ML-r²SCAN gives Mo2CoPd8 [C2/m] a spin polarisation of current of 2 %.